Learned estimates of DFT results for known or invented materials (not first-principles results):

Crystal & Functional & Remark & Formation energy per atom (E_form) [eV/atom] \\
\hline
amorphous In56Sb24Sn20 oxide & ML-r²SCAN+rVV10 & a learned potential made the glass & -1.75 \\
amorphous La63Nb23Si14 oxide & ML-r²SCAN+rVV10 & a learned potential made the glass & -3.49 \\
amorphous W24Sn9Te67 & ML-r²SCAN+rVV10 & a learned potential made the glass & -0.05 \\
non-crystalline CoYCr (atomic ratio Co:Y:Cr = 76:21:3) & ML-r²SCAN & a learned potential made the glass & 0.04 \\
amorphous C48Si52 at 2.475 g/cm³ & ML-r²SCAN+rVV10 & a learned potential made the glass & 0.29 \\
amorphous Ta40S33W20Ti7 oxide & ML-r²SCAN+rVV10 & a learned potential made the glass & -2.46 \\
amorphous Te88La12 oxide & ML-r²SCAN+rVV10 & a learned potential made the glass & -1.40 \\
AuO glass (atomic ratio Au:O = 79:21, density 2.397 g/cm³) & ML-r²SCAN+rVV10 & a learned potential made the glass & -0.09 \\
TiSbTe glass (atomic ratio Ti:Sb:Te = 15:14:71) & ML-r²SCAN+rVV10 & a learned potential made the glass & -0.16 \\
amorphous Hf50Sn28S22 oxide & ML-r²SCAN+rVV10 & a learned potential made the glass & -2.75 \\
In–Sn–Zn–Si–O glass (25.4 at.% In, 7.4 at.% Sn, 4.7 at.% Zn, 1.6 at.% Si and 60.9 at.% O) & ML-r²SCAN+rVV10 & a learned potential made the glass & -1.81 \\
amorphous Ti71Ta24Pb5 oxide & ML-r²SCAN+rVV10 & a learned potential made the glass & -3.17 \\
GeTeSe glass (atomic ratio Ge:Te:Se = 36:26:38) & ML-r²SCAN+rVV10 & a learned potential made the glass & -0.09 \\
Bi–Y–O glass (29.2 at.% Bi, 10.8 at.% Y and 60 at.% O) & ML-r²SCAN+rVV10 & a learned potential made the glass & -1.96 \\
amorphous La71W17In12 oxide & ML-r²SCAN+rVV10 & a learned potential made the glass & -3.24 \\
amorphous Al80Ni20 oxynitride with 30% N & ML-r²SCAN+rVV10 & a learned potential made the glass & -2.38 \\
amorphous Fe44P34Si10Sc12 & ML-r²SCAN & a learned potential made the glass & -0.39 \\
CaMgSi glass (atomic ratio Ca:Mg:Si = 29:24:47) & ML-r²SCAN & a learned potential made the glass & -0.24 \\
P–Ga–O glass (25.8 at.% P, 3.9 at.% Ga and 70.3 at.% O) & ML-r²SCAN+rVV10 & a learned potential made the glass & -2.25 \\
Al–Hf–O–N glass (27.1 at.% Al, 15.2 at.% Hf, 31.2 at.% O and 26.6 at.% N) & ML-r²SCAN+rVV10 & a learned potential made the glass & -2.47 \\
Si–Al–O–N glass (20.7 at.% Si, 19.8 at.% Al, 36.3 at.% O and 23.2 at.% N) & ML-r²SCAN+rVV10 & a learned potential made the glass & -2.27 \\
amorphous Zr49B25Zn18Na8 oxide & ML-r²SCAN+rVV10 & a learned potential made the glass & -3.02 \\
InAsSe glass (atomic ratio In:As:Se = 19:21:60) & ML-r²SCAN+rVV10 & a learned potential made the glass & -0.29 \\
Zr–Si–O–N glass (27.8 at.% Zr, 7.4 at.% Si, 53.8 at.% O and 11 at.% N) & ML-r²SCAN+rVV10 & a learned potential made the glass & -3.15 \\
Ta–Ba–Ti–Al–O glass (20.1 at.% Ta, 4.8 at.% Ba, 4.8 at.% Ti, 2.2 at.% Al and 68.1 at.% O) & ML-r²SCAN+rVV10 & a learned potential made the glass & -3.16 \\
Al–Hf–O–N glass (19.2 at.% Al, 18.5 at.% Hf, 55.5 at.% O and 6.9 at.% N) & ML-r²SCAN+rVV10 & a learned potential made the glass & -3.24 \\
amorphous Ge28In3S55Te14 & ML-r²SCAN+rVV10 & a learned potential made the glass & -0.23 \\
Si–Ba–La–O–N glass (29.2 at.% Si, 5.8 at.% Ba, 3.5 at.% La, 46.2 at.% O and 15.4 at.% N) & ML-r²SCAN+rVV10 & a learned potential made the glass & -2.60 \\
Si–In–O glass (20.8 at.% Si, 15.1 at.% In and 64.2 at.% O) & ML-r²SCAN+rVV10 & a learned potential made the glass & -2.47 \\
non-crystalline FeZrGaP (atomic ratio Fe:Zr:Ga:P = 75:8:7:10) & ML-r²SCAN & a learned potential made the glass & -0.09 \\
SiC:H glass (17 at.% Si, 67 at.% C and 16 at.% H, density 1.839 g/cm³) & ML-r²SCAN+rVV10 & a learned potential made the glass & 0.40 \\
amorphous Ta66Al34 oxynitride with 50% N & ML-r²SCAN+rVV10 & a learned potential made the glass & -2.15 \\